{"compound": "Na5Nd4Si4O16F", "space_group": "No. 82", "method": "ML-r²SCAN", "high-frequency relative permittivity": 2.99}